Surrogate-model predictions

ML-r²SCAN+rVV10 predicts that Ag$_2$CuAsS$_4$ in No. 1 has a heat of formation of -0.2 eV atom⁻¹.

ML-HSE06 with spin–orbit coupling gives the In$_{0.5}$Al$_{0.5}$Sb/In$_{0.5625}$Al$_{0.1875}$Ga$_{0.25}$As heterojunction, (001) orientation, at the in-plane lattice constant of InP (remark: this method failed a lab check) a hole barrier from In$_{0.5}$Al$_{0.5}$Sb into In$_{0.5625}$Al$_{0.1875}$Ga$_{0.25}$As of 0.9 eV.

ML-r²SCAN predicts that C$_{20}$H$_{20}$F$_4$N$_8$O$_{10}$ in No. 2 has a conduction-band effective mass of 9 m₀.

ML-r²SCAN with HSE06 band edges gives interstitial Ni in Ni$_3$MgO$_4$ in No. 65 (in the growth that favours it most) (remark: further charges may be stable) a defect formation energy E^f for a mid-gap Fermi level of 5.0 eV.

ML-r²SCAN predicts that V$_3$Al$_2$C in No. 213 has an average linear thermal expansion coefficient at 300 K of 7 ppm/°C.

ML-r²SCAN gives Zr8CO3 in C2/m an estimated band gap of 0.0 eV.

ML-DD-RSH-CAM gives a Nb-on-O antisite in Nb$_3$PO$_{10}$ in No. 15 (remark: further charges may be stable) a (-/0) level relative to the valence band maximum of 4.4 eV.

ML-r²SCAN+rVV10 gives Rb2CeYSe4 in P2/m (remark: without LO-TO splitting) a top zone-centre optical mode of 189 cm^-1.

an ML model of a learned potential gives non-crystalline Si$_{0.59}$Ti$_{0.41}$O$_{1.31}$N$_{0.46}$ a dens. of 3.1 g/cm³.

ML-r²SCAN+rVV10 with HSE06 band edges gives monolayer GaS on NbC(100) (remark: this method failed a lab check) an electron injection barrier of 0.3 eV.

ML-r²SCAN with HSE06 band edges gives Co on Ca's site in CaSiN2 in Pbca (remark: further charges may be stable) a (-/0) level relative to the valence band maximum of 2.6 eV.

ML-r²SCAN gives a neutral N vacancy in Ta$_{21}$Nb$_3$In$_8$N$_{48}$ in No. 4 (N-rich) an E$_{form}$ of 0.2 eV.